These calculated values have been blurred a little, so none is exact.

Property: binding energy (positive if they attract) (between neutral defects); system: Au on Si's site next to Sb on Si's site in diamond cubic Si (Fd-3m); approximate HSE06 hybrid DFT value: 1.3 eV.
Modelling P on Si's site next to P on Si's site in diamond cubic Si (Fd-3m) with approximate HSE06 hybrid DFT, one finds that the binding energy (positive if they attract) (between neutral defects) is 0.0 eV.
When the v(As)-Hᵢ complex in zinc-blende AsGa (remark: v_As–H_i can rearrange into a lower defect; v_As can rearrange into a lower defect) is treated with approximate HSE06 hybrid DFT, the binding energy (positive if they attract) (between neutral defects) is 3.1 eV.
The entry for the As(Ga)-Cu(Ga) complex in zinc-blende AsGa records the approximate HSE06 hybrid DFT binding energy (positive if they attract) (between neutral defects) as 1.99 eV.
With the approximate HSE06 hybrid DFT functional, the binding energy (positive if they attract) (between neutral defects) for the Te(Si)-Oᵢ complex in Si-I works out to about -0.1 eV.
For the binding energy (positive if they attract) (between neutral defects) for the Be(Al)-v(As) complex in zinc-blende AlAs (#216), the approximate HSE06 hybrid DFT value is about 2.41 eV.
With the approximate HSE06 hybrid DFT functional, the binding energy (positive if they attract) (between neutral defects) for the S(O)-Zr(Hf) complex in monoclinic HfO₂ (#14) works out to 0.38 eV.
The short answer is that the approximate HSE06 hybrid DFT binding energy (positive if they attract) (between neutral defects) for Ga on Si's site next to Ga on Si's site in α-quartz SiO2 (P3221) is about 0.96 eV.
Note on the Ta(Hf)-Y(Zr) complex in ordered Hf₀.₅Zr₀.₅O₂ (#7, alloy with ordered site occupancy): binding energy (positive if they attract) (between neutral defects) with approximate HSE06 hybrid DFT is 4.0 eV.
